Surrogate-model predictions

P4/mbm Nb3B2(111) on P63/mmc PtSb(10-10) by surrogate r2SCAN+rVV10 -> work of interfacial separation 2.7 J/m^2
tetragonal Ni<sub>3</sub>P(101) covered by TiSi<sub>2</sub>(010) (Fddd) by surrogate r2SCAN+rVV10 -> work of interfacial separation 3.6 J/m^2
orthorhombic SrBi<sub>2</sub>Ta<sub>2</sub>O<sub>9</sub>(100) covered by orthorhombic Cr<sub>3</sub>C<sub>2</sub>(001) by surrogate r2SCAN+rVV10 (remark: this method failed a lab check: work of separation) -> work of interfacial separation 2.9 J/m^2
R-3m NaHF2(01-12) on Pnma SrCaSn(100) by surrogate r2SCAN+rVV10 -> work of interfacial separation 0.7 J/m^2
orthorhombic Li<sub>2</sub>PdO<sub>2</sub>(001) covered by orthorhombic TlAgTe(101) by surrogate r2SCAN+rVV10 -> work of interfacial separation 0.4 J/m^2
cubic DyH<sub>2</sub>(111) covered by W(110) (Im-3m) by surrogate r2SCAN+rVV10 -> work of interfacial separation 2.8 J/m^2
cubic NdMg<sub>2</sub>(111) covered by cubic YH<sub>2</sub>(111) by surrogate r2SCAN+rVV10 -> work of interfacial separation 1.5 J/m^2
Mg(0001) on Ti2N(110) (anti-rutile structure) by surrogate r2SCAN+rVV10 (remark: this method has passed no lab check, and failed one on pairs that react) -> work of separation (WoS) 2.2 J/m^2
I4/mcm Ta2Si(211) on P-6m2 WN(10-10) by surrogate r2SCAN+rVV10 -> work of interfacial separation 3.1 J/m^2
Mg(0001) bonded to LiGaO<sub>2</sub>(100) by surrogate r2SCAN+rVV10 (remark: this method failed a lab check: a work of adhesion's change between two substrates) -> work of separation (WoS) 1.6 J/m^2
orthorhombic BaMgF<sub>4</sub>(010) covered by orthorhombic K<sub>2</sub>PtS<sub>2</sub>(011) by surrogate r2SCAN+rVV10 -> work of interfacial separation 0.6 J/m^2
cubic RbI(110) covered by hexagonal YSi<sub>2</sub>(10-10) by surrogate r2SCAN+rVV10 (remark: this method failed a lab check: work of separation) -> work of interfacial separation 0.3 J/m^2
trigonal TiS<sub>2</sub>(0001) covered by hexagonal Nb<sub>3</sub>Se<sub>4</sub>(11-20) by surrogate r2SCAN+rVV10 (remark: this method failed a lab check: work of separation) -> work of interfacial separation 0.3 J/m^2
cubic GaSb(110) covered by tetragonal Ti<sub>5</sub>Te<sub>4</sub>(110) by surrogate r2SCAN+rVV10 (remark: this method failed a lab check: work of separation) -> work of interfacial separation 0.4 J/m^2
Pm-3m LaPd3(100) on C2/m TiO(201) by surrogate r2SCAN+rVV10 -> work of interfacial separation 2.8 J/m^2
cubic PrCd(111) covered by cubic ErMg(110) by surrogate r2SCAN+rVV10 -> work of interfacial separation 1.8 J/m^2
tetragonal BiOF(001) covered by orthorhombic GeAsSe(001) by surrogate r2SCAN+rVV10 -> work of interfacial separation 0.3 J/m^2
cubic Lu<sub>2</sub>Ti<sub>2</sub>O<sub>7</sub>(110) covered by cubic Ge(110) by surrogate r2SCAN+rVV10 -> work of interfacial separation 0.8 J/m^2
P-3m1 Er2O2Se(0001) on I4/mmm Cs2HgO2(101) by surrogate r2SCAN+rVV10 -> work of interfacial separation 0.2 J/m^2
P63/mmc Co(10-11) on Fd-3m YIr2(111) by surrogate r2SCAN+rVV10 -> work of interfacial separation 3.6 J/m^2
Pnma Pt3Ge2(101) on Pbca ZnAs(100) by surrogate r2SCAN+rVV10 (remark: this method failed a lab check: work of separation) -> work of interfacial separation 1.4 J/m^2
hexagonal LaSeF(10-10) covered by tetragonal TiAlN<sub>2</sub>(001) [rock salt (100)] by surrogate r2SCAN+rVV10 (remark: this method failed a lab check: work of separation) -> work of interfacial separation 1 J/m^2
orthorhombic Ag<sub>2</sub>SO<sub>4</sub>(011) covered by hexagonal Hf(10-11) by surrogate r2SCAN+rVV10 (remark: this method failed a lab check: work of separation) -> work of interfacial separation 2.9 J/m^2
hexagonal Hf(10-10) covered by hexagonal WC(11-20) by surrogate r2SCAN+rVV10 -> work of interfacial separation 6 J/m^2